Crystal	Symmetry	System	Theory	Result
MgCdAs8	P-1	-	ML-r2SCAN+rVV10	r2SCAN-BTE orientationally averaged lattice thermal conductivity at 300 K in the isotopically pure limit 1.40 W/m·K
CrCuSe₂	C2/m	300 K	ML-r2SCAN	isotopically pure κph 3.10 W/m·K